Estimated by a model fitted to DFT

| Crystal | Space group | Case | Theory | Remark | Result |
|---|---|---|---|---|---|
| InGaZnO4 | P2/m | Nb on In's site next to a vacancy of Zn, an ordered alloy | surrogate HSE06 | shallow levels aren't counted | trap level E<sub>t</sub> − E<sub>v</sub> (2+/+) 0.5 eV |
| monoclinic HfO<sub>2</sub> | P2<sub>1</sub>/c | As-on-O substitution complexed with a Zr-on-Hf substitution | ML-HSE06 | - | E<sub>b</sub> (As<sub>O</sub>[5+] + Zr<sub>Hf</sub>[0] ⇌ (As<sub>O</sub>–Zr<sub>Hf</sub>)[5+], isolated defects minus complex) 0.09 eV |
| monoclinic Ga<sub>2</sub>O<sub>3</sub> | - | P-on-O substitution complexed with a Si-on-Ga substitution | surrogate HSE06 | - | E<sub>b</sub> (E<sub>F</sub> at midgap, isolated defects minus complex) -0.6 eV |
| α-quartz SiO<sub>2</sub> | P3<sub>2</sub>21 | Y-on-Si substitution complexed with interstitial Na | surrogate HSE06 | - | E<sub>b</sub> (Y<sub>Si</sub>[-] + Na<sub>i</sub>[-] ⇌ (Y<sub>Si</sub>–Na<sub>i</sub>)[2-], isolated defects minus complex) 0.2 eV |
| ZnO | - | Li-on-Zn substitution complexed with a Ta-on-Zn substitution | surrogate HSE06 | - | E<sub>b</sub> (E<sub>F</sub> at the VBM, isolated defects minus complex) 1.39 eV |
| GaAs | - | Fe-on-Ga substitution complexed with a Hf-on-Ga substitution | ML-estimated HSE06 | shallow levels aren't counted | trap level E<sub>t</sub> − E<sub>v</sub> (+/0) 0.22 eV |
| MgO | Fm-3m | Fe on Mg's site next to Hf on Mg's site | ML-HSE06 | - | E<sub>b</sub> (E<sub>F</sub> at the VBM, isolated defects minus complex) -1.32 eV |
| 3C-SiC | - | B-on-Si substitution complexed with interstitial Mn | surrogate HSE06 | - | E<sub>b</sub> (neutral defects, isolated defects minus complex) 3.24 eV |